1. ordered WSe1.5S0.5 (P3m1), Se self-interstitial, at the chemical potential limit most favorable to the defect: ML-r2SCAN+rVV10 with HSE06 band edges (remark: further charges may be stable) defect formation energy at mid-gap 3.9 eV
2. lithium chromium titanium selenide (Li2Cr2TiSe6) (P-31m), neutral missing Cr atom, chromium-rich environment: ML-DFT-r2SCAN formation energy E_f 3.8 eV
3. magnesium niobium oxide (Mg2Nb2O7) (Cmc2_1): ML-DFT-r2SCAN rigidity modulus 62 GPa
4. K3Re3S4I4 (Fm-3m): ML-r2SCAN+rVV10 (remark: without LO-TO splitting) ω_max(Γ) 434 cm-1
5. amorphous SiO2–HfO2 dielectric stack incorporating a layer of Th–Tl–O with cation fractions of 75% Th and 25% Tl: ML-DFT-r2SCAN (remark: a learned potential made the glass; this method failed a lab check; the HfO2 is largely crystalline) shift in threshold voltage -0.56 V
6. strontium cadmium lead oxide (Sr2Cd5Pb3O10) (C2), (11-1) slab, from the bulk band edges: ML-DFT-HSE06 ionization potential (IP) 5.0 eV
7. amorphous HfO2-Al2O3-ZrO2 (18.3 mol% Al2O3 and 16.6 mol% ZrO2, balance HfO2): ML-DFT-r2SCAN (remark: a learned potential made the glass) DC dielectric constant 17
8. Ar3CsUPo2 (Pnc2): ML-DFT-HSE06 estimated electronic band gap 2.1 eV
9. Rb3MnO8 (I-42m): ML-DFT-r2SCAN electron effective mass m* 9 m_e
10. zirconium vanadium oxide (Zr18V2O41) (P-1): ML-r2SCAN+U+rVV10 formation enthalpy -3.6 eV atom⁻¹
11. TiNi/GaSb (001) Schottky junction: ML-r2SCAN with HSE06 band edges (remark: this method failed a lab check) Ec − EF at the interface 0.3 eV
12. amorphous Ge43Si42Sn15: ML-r2SCAN with HSE06's shift (remark: a learned potential made the glass; this method failed a lab check) estimated Tauc gap 0.6 eV
13. cubic boron nitride, Pt dopant on a B site: an ML model of the study of a defect (r2SCAN, against HSE06's band edges) (remark: further charges may be stable) defect formation enthalpy at mid-gap EF under the growth conditions most favourable to the defect 8.6 eV
14. InxGa1−xP (x = 0.5)/In0.375Al0.125Ga0.5As0.5625P0.4375 heterostructure on InP(001): ML-HSE06+SOC (remark: this method failed a lab check) conduction band offset of In0.375Al0.125Ga0.5As0.5625P0.4375 with respect to In0.5Ga0.5P -0.1 eV
15. Pm-3m Ni3Si(110) on Fm-3m NiSi2(110), fit 3: ML-r2SCAN+rVV10 (remark: this method failed a lab check) work of separation W_sep 4.3 J/m^2
16. SrAg3 (Pnma): ML-DFT-r2SCAN estimated electronic band gap 0.0 eV